Output of a DFT surrogate for known or invented materials:

Calculations on the a-SiO<sub>2</sub>/a-HfO<sub>2</sub> interface with Gd–In oxide interlayer (cation ratio 75:25) with ML-r²SCAN (remark: a learned potential made the glass; this method failed a lab check; the HfO2 is largely crystalline) yield a threshold shift of -0.37 V. Calculations on amorphous SiO2/HfO2 with an oxide layer of 50% Ba and 50% Ho with ML-r²SCAN (remark: a learned potential made the glass; this method failed a lab check; the HfO2 is largely crystalline) yield a threshold shift of -0.92 V. With ML-r²SCAN, we obtain for amorphous SiO2/HfO2 with an oxide layer of 75% Pr and 25% Ca (remark: a learned potential made the glass; this method failed a lab check; the HfO2 is largely crystalline) a threshold shift of -0.72 V. Calculations on the a-SiO<sub>2</sub>/a-HfO<sub>2</sub> interface with Tb–Mg oxide interlayer (cation ratio 75:25) with ML-r²SCAN (remark: a learned potential made the glass; this method failed a lab check; the HfO2 is largely crystalline) yield a threshold shift of -0.41 V. Calculations on the a-SiO<sub>2</sub>/a-HfO<sub>2</sub> interface with Ca–La oxide interlayer (cation ratio 50:50) with ML-r²SCAN (remark: a learned potential made the glass; this method failed a lab check; the HfO2 is largely crystalline) yield a threshold shift of -0.79 V. Calculations on amorphous SiO2/HfO2 with an oxide layer of 50% Sc and 50% Tc with ML-r²SCAN (remark: a learned potential made the glass; this method failed a lab check; the HfO2 is largely crystalline) yield a threshold shift of -0.22 V. With ML-r²SCAN, we obtain for the a-SiO<sub>2</sub>/a-HfO<sub>2</sub> interface with VO_x interlayer (remark: a learned potential made the glass; this method failed a lab check; the HfO2 is largely crystalline) a threshold shift of -0.23 V. Calculations on the a-SiO<sub>2</sub>/a-HfO<sub>2</sub> interface with Gd–La oxide interlayer (cation ratio 50:50) with ML-r²SCAN (remark: a learned potential made the glass; this method failed a lab check; the HfO2 is largely crystalline) yield a threshold shift of -0.56 V. With ML-r²SCAN, we obtain for the a-SiO<sub>2</sub>/a-HfO<sub>2</sub> interface with Sc–Cs oxide interlayer (cation ratio 75:25) (remark: a learned potential made the glass; this method failed a lab check; the HfO2 is largely crystalline) a threshold shift of -0.63 V. With ML-r²SCAN, we obtain for the a-SiO<sub>2</sub>/a-HfO<sub>2</sub> interface with Sr–P oxide interlayer (cation ratio 50:50) (remark: a learned potential made the glass; this method failed a lab check; the HfO2 is largely crystalline) a threshold shift of -0.68 V. With ML-r²SCAN, we obtain for the a-SiO<sub>2</sub>/a-HfO<sub>2</sub> interface with TaO_x interlayer (remark: a learned potential made the glass; this method failed a lab check; the HfO2 is largely crystalline) a threshold shift of -0.22 V. Calculations on amorphous SiO2/HfO2 with an oxide layer of Ta, at 10.9×10¹⁴ cations/cm² with ML-r²SCAN (remark: a learned potential made the glass; this method failed a lab check; the HfO2 is largely crystalline) yield a threshold shift of -0.22 V. Calculations on the amorphous SiO<sub>2</sub>/HfO<sub>2</sub> interface with 3.6×10¹⁴ thorium atoms per cm² added as an oxide layer with ML-r²SCAN (remark: a learned potential made the glass; this method failed a lab check; the HfO2 is largely crystalline) yield a threshold shift of -0.41 V. Calculations on the a-SiO<sub>2</sub>/a-HfO<sub>2</sub> interface with Mo–Lu oxide interlayer (cation ratio 75:25) with ML-r²SCAN (remark: a learned potential made the glass; this method failed a lab check; the HfO2 is largely crystalline) yield a threshold shift of -0.17 V. With ML-r²SCAN, we obtain for amorphous SiO2/HfO2 with an oxide layer of 75% Dy and 25% B (remark: a learned potential made the glass; this method failed a lab check; the HfO2 is largely crystalline) a threshold shift of -0.31 V. Calculations on the a-SiO<sub>2</sub>/a-HfO<sub>2</sub> interface with Mg–Cs oxide interlayer (cation ratio 75:25) with ML-r²SCAN (remark: a learned potential made the glass; this method failed a lab check; the HfO2 is largely crystalline) yield a threshold shift of -0.84 V. Calculations on the amorphous SiO<sub>2</sub>/HfO<sub>2</sub> interface with 10.9×10¹⁴ boron atoms per cm² added as an oxide layer with ML-r²SCAN (remark: a learned potential made the glass; this method failed a lab check; the HfO2 is largely crystalline) yield a threshold shift of -0.14 V. Calculations on the a-SiO<sub>2</sub>/a-HfO<sub>2</sub> interface with Dy–Zr oxide interlayer (cation ratio 75:25) with ML-r²SCAN (remark: a learned potential made the glass; this method failed a lab check; the HfO2 is largely crystalline) yield a threshold shift of -0.31 V. Calculations on the a-SiO<sub>2</sub>/a-HfO<sub>2</sub> interface with Yb–Dy oxide interlayer (cation ratio 75:25) with ML-r²SCAN (remark: a learned potential made the glass; this method failed a lab check; the HfO2 is largely crystalline) yield a threshold shift of -0.30 V. Calculations on a-SiO<sub>2</sub>/(Gd,Zr)O<sub>x</sub>/a-HfO<sub>2</sub> (interlayer with Gd:Zr = 50:50 and 10.9×10¹⁴ cations cm⁻²) with ML-r²SCAN (remark: a learned potential made the glass; this method failed a lab check; the HfO2 is largely crystalline) yield a threshold shift of -0.26 V. With ML-r²SCAN, we obtain for the a-SiO<sub>2</sub>/a-HfO<sub>2</sub> interface with Bi–Rb oxide interlayer (cation ratio 50:50) (remark: a learned potential made the glass; this method failed a lab check; the HfO2 is largely crystalline) a threshold shift of -1.47 V. Calculations on the a-SiO<sub>2</sub>/a-HfO<sub>2</sub> interface with Sc–Sr oxide interlayer (cation ratio 75:25) with ML-r²SCAN (remark: a learned potential made the glass; this method failed a lab check; the HfO2 is largely crystalline) yield a threshold shift of -0.45 V. With ML-r²SCAN, we obtain for the a-SiO<sub>2</sub>/a-HfO<sub>2</sub> interface with Ba–Be oxide interlayer (cation ratio 75:25) (remark: a learned potential made the glass; this method failed a lab check; the HfO2 is largely crystalline) a threshold shift of -1.16 V. With ML-r²SCAN, we obtain for amorphous SiO2/HfO2 with an oxide layer of 75% Pb and 25% Hg (remark: a learned potential made the glass; this method failed a lab check; the HfO2 is largely crystalline) a threshold shift of -0.90 V. With ML-r²SCAN, we obtain for the a-SiO<sub>2</sub>/a-HfO<sub>2</sub> interface with Sn–Ga oxide interlayer (cation ratio 75:25) (remark: a learned potential made the glass; this method failed a lab check; the HfO2 is largely crystalline) a threshold shift of 0.02 V. With ML-r²SCAN, we obtain for the a-SiO<sub>2</sub>/a-HfO<sub>2</sub> interface with V–Mo oxide interlayer (cation ratio 75:25) (remark: a learned potential made the glass; this method failed a lab check; the HfO2 is largely crystalline) a threshold shift of -0.24 V. With ML-r²SCAN, we obtain for amorphous SiO2/HfO2 with an oxide layer of 50% Mg and 50% Mo (remark: a learned potential made the glass; this method failed a lab check; the HfO2 is largely crystalline) a threshold shift of -0.23 V. With ML-r²SCAN, we obtain for amorphous SiO2/HfO2 with an oxide layer of 75% Be and 25% Gd (remark: a learned potential made the glass; this method failed a lab check; the HfO2 is largely crystalline) a threshold shift of -0.09 V. Calculations on amorphous SiO2/HfO2 with an oxide layer of 50% Al and 50% Sn with ML-r²SCAN (remark: a learned potential made the glass; this method failed a lab check; the HfO2 is largely crystalline) yield a threshold shift of 0.05 V. With ML-r²SCAN, we obtain for the a-SiO<sub>2</sub>/a-HfO<sub>2</sub> interface with Na–Mg oxide interlayer (cation ratio 75:25) (remark: a learned potential made the glass; this method failed a lab check; the HfO2 is largely crystalline) a threshold shift of -1.32 V. With ML-r²SCAN, we obtain for amorphous SiO2/HfO2 with an oxide layer of 75% V and 25% Ag (remark: a learned potential made the glass; this method failed a lab check; the HfO2 is largely crystalline) a threshold shift of -0.43 V. Calculations on amorphous SiO2/HfO2 with an oxide layer of 50% Al and 50% Sm with ML-r²SCAN (remark: a learned potential made the glass; this method failed a lab check; the HfO2 is largely crystalline) yield a threshold shift of -0.25 V.